Machine-learning estimates for possibly hypothetical materials (not simulated directly)

Calculations on Rb2I2Br5 [P1] with ML-r2SCAN+rVV10 yield a CBM effective mass of 2.2 m_0. With ML-r2SCAN+U, we obtain for Ba2GeCr2F11 [P32] a CBM effective mass of 19 m_0. With ML-r2SCAN, we obtain for BaBeB4O8 [P21] a CBM effective mass of 0.6 m_0. Calculations on Zn2IrNbO6 [Fm-3m] with ML-r2SCAN yield a CBM effective mass of 0.6 m_0. With ML-r2SCAN, we obtain for Be2GeON2 [C2] a CBM effective mass of 0.5 m_0. Calculations on the potassium thallium vanadium selenide K2TlVSe4 [I-42m] with ML-r2SCAN+rVV10 yield a CBM effective mass of 1.8 m_0. Calculations on Ce2Bi2O7 [Fd-3m] with ML-r2SCAN+U yield a CBM effective mass of 31 m_0. With ML-r2SCAN+U, we obtain for the barium chromium oxide Ba3Cr2O7 [P-1] a CBM effective mass of 17 m_0. With ML-r2SCAN+rVV10, we obtain for Ar3RbAlPo2 [I4/mcm] a CBM effective mass of 0.4 m_0. Calculations on the zinc beryllium selenide ZnBe2Se3 [P3m1] with ML-r2SCAN+rVV10 yield a CBM effective mass of 0.4 m_0. With ML-r2SCAN+rVV10, we obtain for Cs8H5F3 [R-3m] a CBM effective mass of 0.6 m_0. Calculations on the magnesium zirconium oxide MgZr2O5 [C2/c] with ML-r2SCAN yield a CBM effective mass of 1.8 m_0. Calculations on Ba16Ti9Sn3B4O40 [P1] with ML-r2SCAN+U yield a CBM effective mass of 2.5 m_0. Calculations on Na4P2O7 [Cm] with ML-r2SCAN yield a CBM effective mass of 0.5 m_0. Calculations on the barium strontium calcium sulfide Ba2Sr3CaS6 [P21/c] with ML-r2SCAN+rVV10 yield a CBM effective mass of 0.5 m_0. Calculations on Y3GaO6 [Cmc21] with ML-r2SCAN yield a CBM effective mass of 0.5 m_0.